ML-r2SCAN predicts that the a-HfO₂–TaIr interface, with 2 interfacial O atoms per nm² (remark: a learned potential made the glass; this method failed a lab check) has an effective work function of 4.20 eV.
ML-r2SCAN gives the a-Al₂O₃–crystalline Nb₃Al interface, with 4.5 interfacial O atoms per nm² (remark: a learned potential made the glass; this method failed a lab check) an effective work function of 4.06 eV.
ML-r2SCAN predicts that largely disordered La3Ta on amorphous ZrO2 with 4.5 O/nm² between them (remark: a learned potential made the glass; this method failed a lab check) has an effective work function of 3.44 eV.
ML-r2SCAN gives the a-Al₂O₃–YTl interface, with 2 interfacial O atoms per nm² (remark: a learned potential made the glass; this method failed a lab check) an effective work function of 3.47 eV.
ML-r2SCAN gives Ni3Ir on amorphous SiO2 (remark: a learned potential made the glass; this method failed a lab check) an effective work function of 4.35 eV.
ML-r2SCAN gives the a-SiO₂–Fe₃In interface (remark: a learned potential made the glass; this method failed a lab check) an effective work function of 4.21 eV.
ML-r2SCAN predicts that crystalline Ag3Ni on amorphous Al2O3 (remark: a learned potential made the glass; this method failed a lab check) has an effective work function of 4.48 eV.
ML-r2SCAN predicts that the a-SiO₂–Sr₃Sc interface (remark: a learned potential made the glass; this method failed a lab check) has an effective work function of 2.91 eV.
ML-r2SCAN predicts that the a-HfO₂–GaSr interface (remark: a learned potential made the glass; this method failed a lab check) has an effective work function of 3.24 eV.
ML-r2SCAN gives the a-Al₂O₃–crystalline MoAlC₂ interface (remark: a learned potential made the glass; this method failed a lab check) an effective work function of 3.76 eV.
ML-r2SCAN predicts that the a-ZrO₂–AuSi interface (remark: a learned potential made the glass; this method failed a lab check) has an effective work function of 4.07 eV.
ML-r2SCAN gives the a-HfO₂–crystalline Ir₃Fe interface, with 2 interfacial O atoms per nm² (remark: a learned potential made the glass; this method failed a lab check) an effective work function of 5.09 eV.
ML-r2SCAN predicts that AuCu on amorphous ZrO2 with 2 O/nm² between them (remark: a learned potential made the glass; this method failed a lab check) has an effective work function of 5.10 eV.
ML-r2SCAN gives Ru3Cd on amorphous ZrO2 (remark: a learned potential made the glass; this method failed a lab check) an effective work function of 4.07 eV.
ML-r2SCAN predicts that the a-Al₂O₃–crystalline Nb₃MoC₄ interface, with 4.5 interfacial O atoms per nm² (remark: a learned potential made the glass; this method failed a lab check) has an effective work function of 4.31 eV.
ML-r2SCAN predicts that crystalline Ru3Ta on amorphous HfO2 (remark: a learned potential made the glass; this method failed a lab check) has an effective work function of 4.24 eV.